ML-r2SCAN+U, with HSE06's ε∞ gives VMg2CaF8 (space group Cmmm) a static k value of 5.58. ML-r2SCAN+U and HSE06 predicts that Ta3AlFe2O12 (space group P63/m) has a static k value of 14.4.